Crystal	Space group	Theory	Electronic DOS g(E_F) [per eV per atom]
In2Pt5Zn3	R-3m	ML-r2SCAN	0.313
Cu2Nb3Ti	Fd-3m	ML-r2SCAN	1.02